KCrAs2S7 (C2), (001) facet, from the bulk band edges by ML-HSE06 → VBM depth below vacuum 5.7 eV
Sr2CaC6O6N6 (R-3), (0001) surface, from the bulk band edges by ML-r²SCAN → VBM depth below vacuum 6.3 eV
La2PtO5 (Pnma), (210) facet, from the bulk band edges by ML-r²SCAN → VBM depth below vacuum 5.0 eV
SrCa2Ti2O7 (Imm2), (100) facet, from the bulk band edges by ML-HSE06 → VBM depth below vacuum 5.4 eV
Au2SnS2 (P21/c), (010) facet, from the bulk band edges by ML-r²SCAN → VBM depth below vacuum 5.5 eV
PbLu2S4 (Pnma), (101) surface, from the bulk band edges by ML-r²SCAN+rVV10 → VBM depth below vacuum 6.1 eV
La2Ti4O11 (C2/c), (010) facet, from the bulk band edges by ML-HSE06 → VBM depth below vacuum 7.6 eV
LaYMgO4 (C2/c), (201) facet, from the bulk band edges by ML-r²SCAN → VBM depth below vacuum 5.3 eV
SrNaMoO4·2H2O (P212121), (001) facet, from the bulk band edges by ML-HSE06 → VBM depth below vacuum 6.2 eV
K3TaNbTl3Se8 (P-1), (100) surface, from the bulk band edges by ML-HSE06 → VBM depth below vacuum 5.3 eV
CaGdY2Al5O13 (Cm), (010) surface, from the bulk band edges by ML-r²SCAN → VBM depth below vacuum 6.3 eV
BaPdRhO6 (Pnnm), (051) facet, from the bulk band edges by ML-HSE06 → VBM depth below vacuum 6.8 eV
YCuOTe (P4/nmm), (001) facet, from the bulk band edges by ML-HSE06 → VBM depth below vacuum 5.2 eV
Na7AuSi4O12 (P1), (232) facet, from the bulk band edges by ML-r²SCAN → VBM depth below vacuum 4.7 eV
BaSr3V2Se8 (P21/m), (111) surface, from the bulk band edges by ML-r²SCAN+rVV10 → VBM depth below vacuum 4.5 eV
Cd2PdO4 (Pbam), (100) facet, from the bulk band edges by ML-HSE06 → VBM depth below vacuum 6.7 eV
RaMnSbF (P4/nmm), (100) facet, from the bulk band edges by ML-r²SCAN+rVV10 → VBM depth below vacuum 3.4 eV
KNaCuF6 (P312), (0001) surface, from the bulk band edges by ML-HSE06 → VBM depth below vacuum 8.9 eV
CaAl4S7 (Pmn21), (120) surface, from the bulk band edges by ML-r²SCAN+rVV10 → VBM depth below vacuum 6.9 eV
CdGaSbS (R3m), (11-20) facet, from the bulk band edges by ML-HSE06 → VBM depth below vacuum 5.0 eV
Ga2Ge2O7 (C2/m), (010) surface, from the bulk band edges by ML-HSE06 → VBM depth below vacuum 9.1 eV
Mg3CeZr2N6 (C2/m), (512) surface, from the bulk band edges by ML-HSE06 → VBM depth below vacuum 4.4 eV
barium chromate(VI) (Cmcm), (110) facet, from the bulk band edges by ML-HSE06 → VBM depth below vacuum 8.3 eV
magnesium metagermanate (R-3), (10-11) facet, from the bulk band edges by ML-HSE06 → VBM depth below vacuum 9.5 eV
BaRaFe3O9 (C2/m), (20-1) facet, from the bulk band edges by ML-r²SCAN → VBM depth below vacuum 5.5 eV
YLu2Zn3As3O3 (P-1), (101) facet, from the bulk band edges by ML-r²SCAN → VBM depth below vacuum 4.0 eV
ScV2O6 (P1), (210) surface, from the bulk band edges by ML-HSE06 → VBM depth below vacuum 7.2 eV
KYTiO4 (P4/nmm), (100) facet, from the bulk band edges by ML-HSE06 → VBM depth below vacuum 5.4 eV
Er2O2Te (P-3m1), (0001) facet, from the bulk band edges by ML-HSE06 (remark: 4f levels left out) → VBM depth below vacuum 4.3 eV
Li6GeBr11Cl (Cmcm), (001) surface, from the bulk band edges by ML-HSE06 → VBM depth below vacuum 7.5 eV
MnFeSiO5 (Pnnm), (010) surface, from the bulk band edges by ML-r²SCAN+U → VBM depth below vacuum 7.5 eV
LuNb3O9 (P21/m), (001) facet, from the bulk band edges by ML-HSE06 → VBM depth below vacuum 8.2 eV